Surrogate-model predictions

Formula	Case	Method	Association energy for B$_\text{Si}$ (q = -1) + F$_\text{i}$ (q = +1) ⇌ (B$_\text{Si}$–F$_\text{i}$) (q = 0) (isolated defects minus complex) [eV]
4H-silicon carbide	complex of a B dopant on a Si site and F in an interstitial position	ML-HSE	1.92